Estimates, from a fitted model

# ML-estimated bulk modulus B [GPa]; ML-estimated volume per atom [Å³]
Li<sub>2</sub>Sr<sub>7</sub>Al<sub>6</sub>F<sub>34</sub> | 65 12.8
LiInSb | 36 25
K2Hg2H2I4Cl2O | 14 29
As<sub>8</sub>S<sub>8.04</sub>Se<sub>0.06</sub> | 10 25
PrSn | 62 30
TaCsO<sub>3</sub> | 65 17.4
Al<sub>2</sub>(CoSi)<sub>3</sub> | 170 12.8
PrCoSb | 80 22
Ta<sub>2</sub>Zr | 140 20
Na<sub>2</sub>In<sub>2</sub>SnS<sub>6</sub> | 24 26
Ni0.9Mg0.1O | 190 9.2
BaZnGaCl<sub>7</sub> | 22 27
HfGa<sub>2</sub>O<sub>5</sub> | 170 11.6
Al<sub>3</sub>CrFeBO<sub>9</sub> (Pnma) | 210 9.3
Cs2SBr6 | 13 34
Al<sub>2</sub>C | 140 12.3